Rough figures, taken from calculations and perturbed at random

{"formula": "monoclinic HfO2", "sg": "P21/c", "case": "Hf vacancy", "xc": "approximate HSE06", "remark": "the host may rearrange around v_Hf(-1); v_Hf(-4) may not be converged", "(−1/−4) level relative to the valence band maximum [eV]": 1.9}
{"formula": "wurtzite AlN", "sg": "P63mc", "case": "Ca on Al's site next to a vacancy of Al", "xc": "approximate HSE06", "remark": "the host may rearrange around Ca_Al–v_Al(0); the host may rearrange around Ca_Al–v_Al(-1); Ca_Al–v_Al can rearrange into a lower defect", "(0/−1) level relative to the valence band maximum [eV]": 2.41}
{"formula": "diamond cubic Si", "sg": "Fd-3m", "case": "Bi on Si's site next to interstitial N", "xc": "approximate HSE06", "(+1/0) level relative to the valence band maximum [eV]": 0.41}
{"formula": "monoclinic ZrO2", "sg": "P21/c", "case": "Nb on Zr's site next to interstitial H", "xc": "approximate HSE06", "(+1/0) level relative to the valence band maximum [eV]": 4.22}